# Output of a DFT surrogate for possibly hypothetical materials (not simulated directly)

* Ti₃Cr₄B₂₀W₉ (space group #74): ML-DFT (r2SCAN) room-temperature resistivity 33.2 uOhm cm
* amorphous SiO₂/HfO₂ gate stack with 50% Mg–50% Sr oxide dipole layer: ML-DFT (r2SCAN) (remark: a learned potential made the glass; this method failed a lab check; the HfO2 is largely crystalline) Vt shift -0.820 V
* NiP₂O₆ (space group #2), single Ni ↔ P site swap, charge: 0: ML-r2SCAN+U energy required to interchange two atoms on nearby lattice sites 4.08 eV
* Ba2Co3VF12 (space group R3): ML-hybrid DFT (HSE06) predicted VBM–CBM gap 3.06 eV